* non-crystalline Si29B4.8Al2.9O50.6N12.7: ML-r2SCAN meta-GGA (remark: a learned potential made the glass) static relative permittivity 4.6